Estimates, from a fitted model

# ML-estimated volume per atom V₀ [Å^3]; ML-estimated temperature of fusion [K]; ML-estimated thermal conductivity [W/(m K)]; ML-estimated maximum zone-centre phonon frequency [wavenumbers]; ML-estimated characteristic Debye temperature [K]
ZrCuGa2: 16.08 1400 30 253 400
Nd2Se2CN2 (P-3m1): 21.3 1500 3.3 1661 229
Cs5SnP3: 38.8 880 0.62 328 127
LaSm: 35.0 1300 10 115 154
Sr3Ce2B4O12: 12.87 1800 2.7 1315 441
CaCdAu: 23.3 1100 42 175 192
Na3CdC2ClO6: 13.60 1000 1.3 1593 339
Sr3Fe4Pb2O11: 13.45 1500 2.7 641 366
Cs3LiAs4S8: 28.8 720 0.76 442 164
NaSmSe2O8: 13.58 1100 2.1 910 348
La4O2Br5: 27.3 1300 1.1 404 184
Li2AlFe: 14.83 880 20 420 382
Cs2TiCu2S4: 24.5 1400 1.1 415 242
HoFeGe2O7: 12.15 1600 4.0 888 460
AsH5C5AuBrO: 13.60 530 1.6 3287 182
Cu2AsHO3F2: 12.22 710 1.3 2097 253